Machine-learning estimates, not calculations

Task: estimate the estimated r²SCAN+rVV10 result for P21/c MoO2(100) on Pm-3m YbPd(110).
Answer: work of separation 1.9 J/m²

Q: What does estimated r²SCAN+rVV10 give for the Cd(0001)/ZnGa2O4(001) interface (remark: this method failed a lab check: a work of adhesion's change between two substrates)?
A: The work of separation is 0.9 J/m².

Q: What does estimated r²SCAN+rVV10 give for a tetragonal TiSb2(112)/oP10-CrB4(001) stack?
A: The work of separation is 2.6 J/m².

Task: estimate the estimated r²SCAN+rVV10 result for Pm-3n V3Sb(110) on P3221 SiO2(01-11) (remark: this method failed a lab check: work of separation).
Answer: work of separation 2.9 J/m²

Q: What does estimated r²SCAN+rVV10 give for a hexagonal HfB2(0001)/AlB2-type ThNi2(10-11) stack?
A: The work of separation is 5 J/m².

Task: estimate the estimated r²SCAN+rVV10 result for a tetragonal BaWO4(001)/orthorhombic SiS2(110) stack.
Answer: work of separation 0.2 J/m²

Q: What does estimated r²SCAN+rVV10 give for a tetragonal Nb3Si2(100)/orthorhombic Pd3Te2(010) stack?
A: The work of separation is 3.4 J/m².

Task: estimate the estimated r²SCAN+rVV10 result for the Mo(110)/YAlO3(100) interface (remark: this method failed a lab check: a work of adhesion's change between two substrates).
Answer: work of separation 1.9 J/m²

Q: What does estimated r²SCAN+rVV10 give for a hexagonal SrPd5(10-10)/tetragonal TlInSe2(211) stack (remark: this method failed a lab check: work of separation)?
A: The work of separation is 1.9 J/m².

Task: estimate the estimated r²SCAN+rVV10 result for a tetragonal CuMnAs(001)/zinc-blende BeTe(100) stack (remark: this method failed a lab check: work of separation).
Answer: work of separation 1.5 J/m²

Q: What does estimated r²SCAN+rVV10 give for a cubic YSe(100)/hexagonal NiSb(10-11) stack?
A: The work of separation is 1.9 J/m².

Q: What does estimated r²SCAN+rVV10 give for a β-W(110)/monoclinic Ta6S(10-1) stack?
A: The work of separation is 5.8 J/m².